Approximate values from a learned model for known or invented materials (not first-principles results):

Cs2PdI4 (P4/mmm) | ML-r2SCAN+rVV10 | predicted band gap 1.3 eV
Na3NbO4 (R3m) | ML-r2SCAN+rVV10 | predicted band gap 4.5 eV